LiTi2N (lithium titanium nitride) [P63/mmc] by ML-DFT-r2SCAN -> predicted energy gap 0.0 eV
bismuth antimonide [Pnma], (001) facet by ML-r2SCAN+D4 -> γ_surf 0.3 J/m2
BaF2 (110) (Fm-3m) on top of Ge (110) (Fd-3m), coincidence cell 2 by ML-r2SCAN+rVV10 with HSE06 band edges -> hole barrier from BaF2 into Ge -5.8 eV
ThMn11Ir2Pd21 [P3m1] by ML-DFT-r2SCAN -> ΔE_f -0.4 eV atom⁻¹